ML-DFT-r2SCAN gives Mo₄Ta₃(022̄1) surface (R3̄m) a work function of 3.99 eV.